Estimates, from a fitted model

For each compound: ML-estimated elastic constant C11 [GPa]; ML-estimated rigidity [GPa]; ML-estimated maximum zone-centre phonon frequency [cm⁻¹]
Be$_{0.2}$Mg$_{0.8}$O [Fm-3m] | 320 128 670
F | 6.3 3.52 1108
SnTe$_{1.94}$Se$_{0.06}$ | 56 14.6 185
Se$_{0.97}$Te$_{0.03}$ | 20 10.0 246
RuNi4Sb12 | 170 50 244
Mo$_{3}$Sb$_{6.42}$Te$_{0.58}$ | 180 63 263
LuW [Pm-3m] | 190 51 158
Ba$_{3}$Ta$_{2}$NiTe$_{9}$ | 50 16.0 223
SrRbCl₃ | 46 10.5 225
DyAl3Sb8In4 | 80 23.2 313
Lu$_{2}$Rh$_{2}$Sn | 170 41.3 221
W0.9Re0.1 | 541 163 238
Fe3.135Al0.165Ge | 200 58 335
RhAlO$_{3}$ | 440 122 734
Li3P3Pd2F22 | 37 13.0 959
Mg3Fe2Ge3O12 [Ia-3d] | 260 76 836